{"formula": "HfOsAs", "sg": "P-62m", "case": "(11-21) surface", "xc": "ML-DFT-r2SCAN", "work function φ [eV]": 4.25}
{"formula": "Hg0.5Cd0.5Se/MgSe0.8125Te0.1875 on GaSb(001)", "xc": "ML-HSE06 + SOC", "remark": "this method failed a lab check", "valence band offset (Hg0.5Cd0.5Se relative to MgSe0.8125Te0.1875) [eV]": 0.57}
{"formula": "Mg2YPtIn2", "sg": "P42/nnm", "case": "(100) slab", "xc": "ML-DFT-r2SCAN", "work function φ [eV]": 3.78}
{"formula": "Ta2TcO7", "sg": "I-4m2", "case": "300 K", "xc": "ML-DFT-r2SCAN", "lattice thermal conductivity κ_pure of isotopically pure material [W m⁻¹ K⁻¹]": 9.0}
{"formula": "AgZn2GaSe4", "sg": "I-42m", "case": "substitutional Fe impurity at the Zn site", "xc": "ML-r²SCAN with HSE06 band edges", "remark": "further charges may be stable", "E(+1/0) - E_VBM [eV]": 0.48}
{"formula": "Mg7Mn3SiN11", "sg": "P1", "xc": "ML-DFT-r2SCAN", "orientation-averaged linear expansion coefficient α(300 K) [ppm/°C]": 5.4}
{"formula": "Y16ZrSc3In20", "sg": "P4/mmm", "case": "(111) slab", "xc": "ML-RPBE", "RPBE ΔE_ads(*H) [eV]": -0.70}
{"formula": "melt-quenched amorphous NbTeSe (atomic ratio Nb:Te:Se = 15:6:79)", "xc": "ML-r²SCAN with HSE06's shift", "remark": "a learned potential made the glass; this method failed a lab check", "predicted band gap energy by the Tauc method [eV]": 1.27}
{"formula": "amorphous Hf62Si38 oxide", "xc": "ML-DFT-r2SCAN", "remark": "a learned potential made the glass", "dielectric constant κ (static)": 11.5}
{"formula": "monolayer SnO in contact with W(100)", "xc": "ML-r²SCAN+rVV10", "unrelaxed work of adhesion [J/m²]": 2.70}
{"formula": "amorphous Si72Al28 oxynitride with 40% N", "xc": "ML-DFT-r2SCAN", "remark": "a learned potential made the glass", "dielectric constant κ (static)": 6.88}
{"formula": "V2AuAl", "sg": "I4/mmm", "case": "neutral vanadium monovacancy, V-rich", "xc": "ML-DFT-r2SCAN", "formation energy [eV]": 1.68}